Estimates for ideal, clean interfaces

crystal  method  remark  W_sep [J m⁻²]
P6₃/mmc Pm(0001)/P6₃/mmc Zr₂InN(0001) interface  surrogate r2SCAN+rVV10  -  2.72
Pmmn Cu3Al(100) on Im-3m V(100)  surrogate r2SCAN+rVV10  -  3.26
P-62m Pd₂Ge(11-21)/R3m MoS₂(0001) interface  surrogate r2SCAN+rVV10  this method failed a lab check: work of separation  0.64
P63/mmc Be(0001) on Pm-3m CsHgF3(110)  surrogate r2SCAN+rVV10  this method failed a lab check: work of separation  1.84